Estimates, from a fitted model

Columns: ML-estimated fundamental band gap [eV]; ML-estimated compression modulus [GPa]; ML-estimated atomic volume [Å³ per atom]; ML-estimated static dielectric constant; ML-estimated Debye temperature [K]
Al₂Zn₃S₆ 3.90, 65, 20.0, 9.6, 340
MnZn₃Se₄O₁₂ 3.95, 49.1, 14.17, 9.4, 308
RbInO₃ 3.01, 68, 16.27, 10.4, 284
Zr₀.₆₂Ti₀.₃₈O₂ 3.66, 163, 11.27, 42.2, 594
Cu₂HgSi₀.₉₄Sn₀.₀₆Se₄ 1.19, 67, 22.4, 14.5, 219
K2Pt0.77Pd0.23I6 1.22, 14.9, 37.9, 8.6, 113
KSbTeS 1.12, 20.4, 32.0, 20.8, 164
ordered Zn₀.₅Mg₀.₅F₂ 9.27, 95, 11.24, 6.7, 473
Ce4InAgO8 2.61, 119, 15.37, 19.5, 350
GeH₂ [#14] 4.54, 10.4, 14.36, 6.5, 242
Cu₀.₄Cd₃.₆As₂Br₃ 1.69, 34.0, 27.6, 12.5, 166
B₂BaSe₄ 2.85, 27.6, 24.1, 9.7, 199
Be2SnO4 4.87, 194, 9.38, 9.3, 670
CaIr2Sb1.95Se0.05 0.51, 114, 21.3, 22.5, 200
Cu₁.₉Bi₀.₁O 2.23, 104, 13.31, 8.6, 184
AgGaTeSe 1.44, 46.2, 26.8, 10.5, 187